# ML estimates for possibly hypothetical materials

ML-r²SCAN gives tetragonal SrPdW3(100) surface in I4mm, No. 107 a surface formation energy of 1.69 J/m2.